Surrogate-model predictions for possibly hypothetical materials.

At the ML-r²SCAN+rVV10 with HSE06 band edges level, the TiC(100)/single-layer SnSe2 contact (remark: this method failed a lab check) shows an electron barrier of 0.1 eV.

According to ML-r²SCAN+rVV10 with HSE06 band edges, monolayer InSe on Cd(0001) (remark: this method failed a lab check) has an electron barrier of 0.1 eV.

At the ML-r²SCAN+rVV10 with HSE06 band edges level, the In(101)/single-layer MoSSe (Se side down) contact (remark: this method failed a lab check) shows an electron barrier of 0.5 eV.

At the ML-r²SCAN+rVV10 with HSE06 band edges level, the TaC(100)/single-layer GaS contact (remark: this method failed a lab check) shows an electron barrier of 0.3 eV.

According to ML-r²SCAN+rVV10 with HSE06 band edges, the Pt3Sn(111)/single-layer h-BN contact (remark: this method failed a lab check) has an electron barrier of 3.6 eV.

According to ML-r²SCAN+rVV10 with HSE06 band edges, the graphite/single-layer SnSe2 contact (remark: this method failed a lab check) has an electron barrier of 0.2 eV.

At the ML-r²SCAN+rVV10 with HSE06 band edges level, the VTe2/single-layer PtTe2 contact (remark: this method failed a lab check) shows an electron barrier of 0.8 eV.

According to ML-r²SCAN+rVV10 with HSE06 band edges, the Zn(0001)/single-layer GeS contact (remark: this method failed a lab check) has an electron barrier of 0.9 eV.

At the ML-r²SCAN+rVV10 with HSE06 band edges level, monolayer Bi2Se3 on CoSi2(111) (remark: this method failed a lab check) shows an electron barrier of -0.6 eV.

At the ML-r²SCAN+rVV10 with HSE06 band edges level, the Cu(100)/single-layer GeSe contact (remark: this method failed a lab check) shows an electron barrier of 0.8 eV.

According to ML-r²SCAN+rVV10 with HSE06 band edges, the Ti2CCl2/single-layer ZrNCl contact (remark: this method failed a lab check) has an electron barrier of 0.3 eV.

According to ML-r²SCAN+rVV10 with HSE06 band edges, the PdBi2/single-layer ZrNCl contact (remark: this method failed a lab check) has an electron barrier of 0.1 eV.

At the ML-r²SCAN+rVV10 with HSE06 band edges level, the Nb(110)/single-layer ZrSe2 contact (remark: this method failed a lab check) shows an electron barrier of 0.3 eV.

At the ML-r²SCAN+rVV10 with HSE06 band edges level, the Rh(100)/single-layer GaS contact (remark: this method failed a lab check) shows an electron barrier of 1.0 eV.

At the ML-r²SCAN+rVV10 with HSE06 band edges level, monolayer BiOI on Ag(110) (remark: this method failed a lab check) shows an electron barrier of -0.6 eV.

According to ML-r²SCAN+rVV10 with HSE06 band edges, the Ag(100)/single-layer ZrNCl contact (remark: this method failed a lab check) has an electron barrier of 0.1 eV.

At the ML-r²SCAN+rVV10 with HSE06 band edges level, the PdBi2/single-layer phosphorene contact (remark: this method failed a lab check) shows an electron barrier of 0.3 eV.

According to ML-r²SCAN+rVV10 with HSE06 band edges, the Ru(10-10)/single-layer WSSe (S side down) contact (remark: this method failed a lab check) has an electron barrier of 0.7 eV.

According to ML-r²SCAN+rVV10 with HSE06 band edges, the Tl(10-10)/single-layer SnS contact (remark: this method failed a lab check) has an electron barrier of 0.7 eV.

According to ML-r²SCAN+rVV10 with HSE06 band edges, monolayer PtSe2 on Ag(110) (remark: this method failed a lab check) has an electron barrier of 0.7 eV.

According to ML-r²SCAN+rVV10 with HSE06 band edges, the graphite/single-layer TiS3 contact (remark: this method failed a lab check) has an electron barrier of 0.3 eV.

At the ML-r²SCAN+rVV10 with HSE06 band edges level, monolayer MoTe2 on TiSe2 (remark: this method failed a lab check) shows an electron barrier of 1.4 eV.

At the ML-r²SCAN+rVV10 with HSE06 band edges level, the HfSiS/single-layer phosphorene contact (remark: this method failed a lab check) shows an electron barrier of 0.8 eV.

According to ML-r²SCAN+rVV10 with HSE06 band edges, monolayer ZrNCl on PtTe (remark: this method failed a lab check) has an electron barrier of 0.3 eV.

According to ML-r²SCAN+rVV10 with HSE06 band edges, the PtTe/single-layer PdSe2 contact (remark: this method failed a lab check) has an electron barrier of 1.1 eV.

According to ML-r²SCAN+rVV10 with HSE06 band edges, monolayer SnO on HfTe2 (remark: this method failed a lab check) has an electron barrier of 2.6 eV.

At the ML-r²SCAN+rVV10 with HSE06 band edges level, monolayer α-In2Se3 (tetrahedral In down) on Ti3C2Cl2 (remark: this method failed a lab check) shows an electron barrier of 0.6 eV.

At the ML-r²SCAN+rVV10 with HSE06 band edges level, the Cu(110)/single-layer MoS2 contact (remark: this method failed a lab check) shows an electron barrier of 0.5 eV.

At the ML-r²SCAN+rVV10 with HSE06 band edges level, the Ru(11-20)/single-layer GaTe contact (remark: this method failed a lab check) shows an electron barrier of 0.9 eV.

At the ML-r²SCAN+rVV10 with HSE06 band edges level, monolayer BiOBr on PdBi2 (remark: this method failed a lab check) shows an electron barrier of -0.4 eV.

According to ML-r²SCAN+rVV10 with HSE06 band edges, the Nb(100)/single-layer MoTe2 contact (remark: this method failed a lab check) has an electron barrier of 0.7 eV.